{"formula": "Dy (0001) (P6_3/mmc)/SnNb2O6 (100) (C2/c)", "xc": "ML-r²SCAN+rVV10 with HSE06 band edges", "remark": "this method failed a lab check; 4f levels left out", "electron barrier [eV]": 0.33}
{"formula": "P-4m2 AlInP2(100) [zincblende (110)] on R-3m BaSiF6(11-20)", "xc": "ML-r²SCAN+rVV10 with HSE06 band edges", "valence offset (film less substrate) [eV]": 5.59}
{"formula": "RuPt on top of a-ZrO2", "xc": "ML-DFT (r2SCAN)", "remark": "a learned potential made the glass; this method failed a lab check", "effective work function [eV]": 4.83}
{"formula": "cobalt gallium sulfide (Co4GaS8)", "sg": "I4/m", "xc": "ML-DFT (r2SCAN)", "formation energy [eV per atom]": -0.47}
{"formula": "LuTaO4", "sg": "C2/c", "case": "(110) surface, from the bulk band edges", "xc": "ML-hybrid DFT (HSE06)", "ionization potential [eV]": 6.55}
{"formula": "BaSrLa4Mg2N2", "sg": "P4/mmm", "xc": "ML-DFT (r2SCAN)", "resistivity at 300 K [μΩ cm]": 74}
{"formula": "Cu2ZnSnS4 (001) (I-4) covered by ZrO2 (001) (P4_2/nmc), fit 2", "xc": "ML-r²SCAN+rVV10 with HSE06 band edges", "valence offset (film less substrate) [eV]": -3.54}
{"formula": "amorphous Ti66Ta17Zr17", "xc": "ML-DFT (r2SCAN)", "remark": "a learned potential made the glass; the modulus is about 15% above a fully relaxed glass's", "Young's modulus [GPa]": 83}
{"formula": "Pt (110) (Fm-3m)/MgSb2O6 (101) (P4_2/mnm) stack", "xc": "ML-r²SCAN+rVV10", "remark": "this method failed a lab check", "work of separation [J/m²]": 1.64}
{"formula": "AlAs1−xSbx (x = 0.875)/In0.125Ga0.875As0.125Sb0.875 heterostructure, pseudomorphic on InAs(001)", "xc": "ML-HSE06 + SOC", "remark": "this method failed a lab check", "electron barrier from the first layer into the second [eV]": -0.59}
{"formula": "Cd4TeSeS2", "sg": "I-42m", "case": "indium replacing cadmium (In_Cd)", "xc": "ML-hybrid DFT (HSE06)", "remark": "further charges may be stable", "transition level above valence band (+1/0) [eV]": 1.60}
{"formula": "Cd (0001) on Bi2O3 (010)", "xc": "ML-r²SCAN+rVV10 with HSE06 band edges", "electron barrier [eV]": 1.03}
{"formula": "SrGa2GeSb", "sg": "P4/nmm", "xc": "ML-DFT (r2SCAN)", "shear modulus [GPa]": 17.2}
{"formula": "thallium calcium fluoride (Tl3Ca2F7)", "sg": "I4/mmm", "xc": "ML-r²SCAN+rVV10", "shear modulus [GPa]": 16.5}
{"formula": "Ga6Co2Ge2PtW", "sg": "P4/mmm", "xc": "ML-DFT (r2SCAN)", "bulk modulus [GPa]": 140}
{"formula": "Sn (100) on BeAl2O4 (101)", "xc": "ML-r²SCAN+rVV10", "remark": "this method failed a lab check", "work of separation [J/m²]": 0.63}
{"formula": "Ca6Sm3Co6Sb2P6", "sg": "I4/mmm", "xc": "ML-DFT (r2SCAN)", "remark": "4f levels left out", "predicted band gap [eV]": 0.00}
{"formula": "Rh-Pt compound Rh4Pt", "sg": "I4/m", "case": "(130) surface plane", "xc": "ML-DFT (r2SCAN)", "surface energy [J/m²]": 2.48}
{"formula": "Mg-Hf-Ir compound MgHf5Ir6", "sg": "Immm", "xc": "ML-DFT (r2SCAN)", "bulk modulus [GPa]": 211}
{"formula": "amorphous Sb38Te35S27", "xc": "ML-r²SCAN with HSE06's shift", "remark": "a learned potential made the glass; this method failed a lab check", "predicted Tauc gap [eV]": 0.93}
{"formula": "LiAsSe", "sg": "Pbcn", "case": "(100) surface plane", "xc": "an ML model of the study of adsorption in HSE06 (starting from r²SCAN's structures)", "adsorption energy of H by HSE06 [eV]": 0.69}
{"formula": "TaTe4Br bilayer", "xc": "ML-r²SCAN+rVV10", "remark": "this method failed a lab check", "work of separation [J/m²]": 0.300}
{"formula": "AlZr on top of a-ZrO2, with 7 O/nm² at the interface", "xc": "ML-DFT (r2SCAN)", "remark": "a learned potential made the glass; this method failed a lab check", "effective work function [eV]": 3.63}
{"formula": "BaAsSe2F", "sg": "P-1", "xc": "ML-DFT (r2SCAN)", "predicted band gap [eV]": 1.65}
{"formula": "C3H7NNiO7", "sg": "P212121", "case": "(110) surface, from the bulk band edges", "xc": "ML-r²SCAN+U", "ionization potential [eV]": 6.71}
{"formula": "calcium chromium sulfide (CaCr4S8)", "sg": "R-3m", "xc": "ML-DFT (r2SCAN)", "plasma frequency [eV]": 1.32}
{"formula": "lithium strontium copper fluoride (LiSrCuF6)", "sg": "P312", "case": "(10-11) surface plane, from the bulk band edges", "xc": "ML-hybrid DFT (HSE06)", "ionization potential [eV]": 10.12}
{"formula": "Cu2Ge3O8", "sg": "C2/m", "xc": "ML-DFT (r2SCAN)", "electronic permittivity by r2SCAN": 4.37}
{"formula": "Ag2MgSiSeS3", "sg": "Cm", "xc": "ML-DFT (r2SCAN)", "mean lattice thermal conductivity with one isotope of each element at 300 K by the Boltzmann equation in r2SCAN [W/(m K)]": 0.89}
{"formula": "TlTeI3", "sg": "P2_1/c", "case": "T = 300 K", "xc": "ML-r²SCAN+rVV10", "isotopically pure lattice thermal conductivity [W/(m K)]": 0.240}
{"formula": "DySc31O48", "sg": "P1", "case": "(101) surface", "xc": "ML-DFT (r2SCAN)", "surface energy [J/m²]": 1.28}
{"formula": "indium tungsten oxide (In3WO6)", "sg": "P-31m", "case": "(In_O + O_In) defect complex, charge: 0", "xc": "ML-DFT (r2SCAN)", "energy to exchange two nearby atoms [eV]": 6.04}